ML estimates for known or invented materials (not first-principles results)

Compound; Symmetry; Case; Theory; Defect formation enthalpy ΔH_f [eV]
Zn₃Ni₂Y₄; Cmmm; neutral nickel vacancy (VNi), Ni-rich; ML-r²SCAN; 1.1
Al₂PtGd; Cmcm; neutral platinum vacancy (VPt), Pt-rich; ML-r²SCAN; 3.9
Ba2FeO4; I4/mmm; neutral O vacancy, O-rich; ML-r²SCAN; 1.4
YInOS2; Aem2; neutral S vacancy, S-rich; ML-r²SCAN; 2.1
Mn2BiGa; F-43m; neutral Mn vacancy, Mn-rich; ML-r²SCAN; -0.3
In₈Ag₃Y₃; Immm; neutral indium vacancy (VIn), In-rich; ML-r²SCAN; 0.6
Ba5(BO3)3H; Pnma; neutral Ba vacancy, Ba-rich; ML-r²SCAN; 7.8
CuZr₂LiO₄; C2/m; neutral oxygen vacancy (VO), O-rich; ML-r2SCAN+U; 5.8
Nb₃Y₂C₂; Cmmm; neutral yttrium vacancy (VY), Y-rich; ML-r²SCAN; 3.6
Li2YInBiRh; R3m; neutral Bi vacancy, Bi-rich; ML-r²SCAN; 3.1
PtLu₄S₂; R3̄m; neutral lutetium vacancy (VLu), Lu-rich; ML-r2SCAN+rVV10; 2.0
MnTi5N6; C2/m; neutral N vacancy, N-rich; ML-r²SCAN; 2.4
Pd₃Si₄; Pnma; neutral silicon vacancy (VSi), Si-rich; ML-r²SCAN; 0.5
Al₄Ca₃Sr₃N₈; R3̄m; neutral calcium vacancy (VCa), Ca-rich; ML-r²SCAN; 4.8
Ga₄Hf₅; I4̄; neutral hafnium vacancy (VHf), Hf-rich; ML-r²SCAN; 2.7
NiInAu₂; Pm; neutral nickel vacancy (VNi), Ni-rich; ML-r²SCAN; 0.0
Mo2TaO6; P42/mnm; neutral O vacancy, O-rich; ML-r²SCAN; 5.5
SrMg15Se8S8; Fmm2; neutral S vacancy, S-rich; ML-r²SCAN; 4.8
FeTiO₃; Pnma; neutral iron vacancy (VFe), Fe-rich; ML-r2SCAN+U; 1.3
BiInO3; Pcca; neutral In vacancy, In-rich; ML-r²SCAN; 7.3
Al₂SbTe₄As₃; Cmce; neutral antimony vacancy (VSb), Sb-rich; ML-r2SCAN+rVV10; 1.4
TaZr₈NaC₈Sb₂; P3m1; neutral sodium vacancy (VNa), Na-rich; ML-r²SCAN; 0.3
Be₃PoTe₂; Cmc2₁; neutral tellurium vacancy (VTe), Te-rich; ML-r2SCAN+rVV10; 4.3
IrLuO₄; P2₁/c; neutral oxygen vacancy (VO), O-rich; ML-r²SCAN; 2.6